Surrogate-model predictions

Compound, Functional, Remark, Work of separation [J/m²]
CuAlO2(01-12) [R-3m] on a GaSb(110) [F-43m] substrate, ML-predicted r2SCAN+rVV10, -, 0.59
SmRh(110) [Pm-3m] on a HfZrO4(001) [P-1] [baddeleyite (001)] substrate, ML-predicted r2SCAN+rVV10, this method failed a lab check: work of separation, 2.1
ZrTe(11-20) [P-6m2] on an AgScSe2(10-12) [P-3m1] substrate, ML-predicted r2SCAN+rVV10, this method failed a lab check: work of separation, 1.16
Cmcm ScSi(001) on Pm-3m VIr3(100), ML-predicted r2SCAN+rVV10, -, 4.43
AlB2(0001) [P6/mmm] on a Ga2O3(01-12) [R-3c] substrate, ML-predicted r2SCAN+rVV10, this method failed a lab check: work of separation, 2.31
Hf3Ge2(110) [P4/mbm] on a SrPd2(111) [Fd-3m] substrate, ML-predicted r2SCAN+rVV10, -, 2.8
HfO2(100) [Pca2_1] on a Sr4As2O(001) [I4/mmm] substrate, ML-predicted r2SCAN+rVV10, -, 1.37
MoGe2(001) [Pnma] on a CaTi2O4(010) [Cmcm] substrate, ML-predicted r2SCAN+rVV10, -, 2.23
SrZnO2(001) [Pnma] on a BaMgF4(010) [Cmc2_1] substrate, ML-predicted r2SCAN+rVV10, -, 1.09
FePt(100) [P4/mmm] on a CuAl2(110) [I4/mcm] substrate, ML-predicted r2SCAN+rVV10, -, 3.85
Mo3Ga(110) [Pm-3n] on a RbTmS2(0001) [R-3m] substrate, ML-predicted r2SCAN+rVV10, this method failed a lab check: work of separation, 0.5
SrCl2(110) [Fm-3m] on a GaSb(110) [F-43m] substrate, ML-predicted r2SCAN+rVV10, -, 0.31